Estimated by a model fitted to DFT

[ML-estimated HSE06] sapphire (Al2O3), Fe_Al substitution beside substitutional F on the O sublattice (remark: shallow levels aren't counted): transition level above valence band (+1/0) = 3.53 eV
[ML-HSE06] wurtzite GaN in P63mc, nearest-neighbour pair of an extra C atom between lattice sites and Ta substituting for Ga: binding energy (positive if they attract) (Ta_Ga(+2) + C_i(+1) → Ta_Ga–C_i(+3)) = -0.78 eV
[ML-predicted HSE06] 4H-SiC, arsenic atom occupying a carbon site paired with interstitial oxygen: binding energy for As_C(+1) + O_i(0) → As_C–O_i(+1) = -0.13 eV
[ML-estimated HSE06] hafnon, HfSiO4, substitutional La on the Hf sublattice next to a V_Si vacancy: complex binding energy for total charge -1 = 0.8 eV
[ML-HSE06] rutile SnO2 in P42/mnm, nearest-neighbor pair of niobium at a tin site and niobium substituting for tin: binding energy associated with Nb_Sn(+1) + Nb_Sn(+1) → Nb_Sn–Nb_Sn(+2) = -0.18 eV
[surrogate HSE06] crystalline InGaZnO4, with Ga and Zn ordered in rows, In vacancy beside Re in place of one Ga atom (remark: shallow levels aren't counted): charge transition level (+2/+1) below the conduction band minimum = 2.25 eV
[surrogate HSE06] monoclinic ZrO2, 1NN complex of the Sc_Zr substitutional defect with substitutional Cd on the Zr site: binding energy of the pair in charge state -1 = 0.46 eV
[ML-predicted HSE06] 2H-WSe2 in P63/mmc, Br at a Se site next to substitutional Cu on the W sublattice (remark: shallow levels aren't counted): 0/-1 thermodynamic level (from VBM) = 0.47 eV
[ML-r2SCAN] ZnO in P63mc, lutetium migration by the vacancy mechanism, wurtzite, on Zn's site, paired with a vacancy of Zn, charge -1: kinetic barrier to long-range diffusion = 1.37 eV
[surrogate HSE06] monoclinic HfO2, first-neighbour pair formed by an interstitial N atom and one P atom in place of a host O atom: charge-conserving binding energy for P_O(+1) + N_i(0) → P_O–N_i(+1) = 2.57 eV
[ML-estimated HSE06] diamond cubic Si in Fd-3m, S_Si-W_Si pair: binding energy (positive if they attract) (Fermi level at the conduction band's bottom) = 1.7 eV
[ML-HSE06] wurtzite AlN in P63mc, one Nb atom in place of a host Al atom with Ag on the Al sublattice as its nearest neighbour (remark: shallow levels aren't counted): thermodynamic 0/-1 level above the valence band = 3.94 eV
[ML-estimated HSE06] rock-salt MgO, nearest-neighbor pair of a C_i interstitial and a F atom occupying an O site (remark: shallow levels aren't counted): transition level above valence band (+1/0) = 4 eV
[ML-HSE06] α-quartz SiO2, Ge_Si-Li_i complex: defect-pair binding energy for Ge_Si(0) + Li_i(-1) → Ge_Si–Li_i(-1) = 2.65 eV
[estimated HSE06] ZrSiO4 in I41/amd, Na_Si-Se_O pair: binding energy associated with Na_Si(-3) + Se_O(0) → Na_Si–Se_O(-3) = 0.59 eV
[ML-predicted HSE06] α-SnO, Te on O's site next to interstitial H: neutral complex dissociation energy = 0.2 eV
[ML-estimated HSE06] In0.5Ga0.5As, with In and Ga in alternate (001) planes (the real alloy is mostly random), C_Ga-Cl_As pair: binding energy of the complex formed via C_Ga(+1) + Cl_As(0) + e⁻ → C_Ga–Cl_As(0) = 0.88 eV
[estimated r2SCAN] LaAlO3 in R-3c, S_int with charge +2, rhombohedral: activation energy for migration = 1.66 eV
[ML-predicted HSE06] SrTiO3 in I4/mcm, +2 state of Ba_int, tetragonal: migration barrier = 1.6 eV
[ML-HSE06] rutile GeO2 in P42/mnm, nearest-neighbor pair of a Sb_Ge substitution and B on the Ge site: fixed-charge binding energy (q = +1) = 0.3 eV
[surrogate HSE06] wurtzite BeO, lutetium atom occupying a beryllium site beside an arsenic atom occupying an oxygen site: fixed-charge binding energy for As_O(0) + Lu_Be(+1) → As_O–Lu_Be(+1) = 0.76 eV
[ML-predicted HSE06] YOF in R-3m, interstitial P diffusion, rhombohedral, charge +3: energy barrier for diffusion (excluding formation) = 1.54 eV
[ML-predicted r2SCAN] GaSb, N atom at an interstitial site carrying total charge +1, zinc-blende: migration barrier = 0.75 eV
[ML-estimated HSE06] fluorite CaF2, interstitially diffusing Co with charge 0: activation energy for migration = 1.3 eV
[surrogate HSE06] cuprite (Cu2O), N_O-Cr_i pair: binding energy (positive if they attract) (N_O(-1) + Cr_i(+1) → N_O–Cr_i(0)) = 0.99 eV
[ML-r2SCAN] InP in F-43m, H(i) [-1], zinc-blende: kinetic barrier to long-range diffusion = 1.11 eV
[ML-estimated HSE06] sinoite (Si2N2O), Ga on N's site next to a vacancy of O: reaction energy gain for Ga_N(+1) + v_O(+1) → Ga_N–v_O(+2) = 1.32 eV
[ML-estimated HSE06] bixbyite In2O3, Na-on-In substitution directly beside Al substituting for In: binding energy of the -1 complex = 0.49 eV
[ML-predicted HSE06] beta-Si3N4, Fe on Si's site next to Li on Si's site (remark: shallow levels aren't counted): -4/-5 charge-state transition energy above the VBM = 5.03 eV
[ML-r2SCAN] Ga2O3, mobile interstitial H, q = -1, β-phase: hopping barrier for long-range diffusion = 0.9 eV
[ML-predicted HSE06] cubic Y2O3 in Ia-3, extra, interstitial N atom beside a Mn atom at an interstitial site: binding energy (positive if they attract) (Mn_i(0) + N_i(-2) → Mn_i–N_i(-2)) = 0.88 eV
[ML-estimated HSE06] diamond, Cr occupying one C site in the first coordination shell of Sn occupying one C site (remark: shallow levels aren't counted): energy of the 0/-1 transition above the valence band top = 4.08 eV